Learned estimates of DFT results for possibly hypothetical materials

* La7Zn6Ga3FeCu4 (P4/mmm): ML-r2SCAN position of the reflectivity dip 545 nm